Predictions of a model fitted to DFT for real and hypothetical materials:

ML-r2SCAN gives MoPt2Zn (P4/mmm) a stiffness coefficient c66 of 78.2 GPa.

ML-r2SCAN predicts that AlNbO4 (aluminum orthoniobate) (No. 65) has a stiffness coefficient c66 of 54.5 GPa.

ML-r2SCAN gives SrIrMg4La2 (No. 38) a stiffness coefficient c66 of 42.2 GPa.

ML-r2SCAN gives Ti2Cu2Zn (I4/mmm) a stiffness coefficient c66 of 97.7 GPa.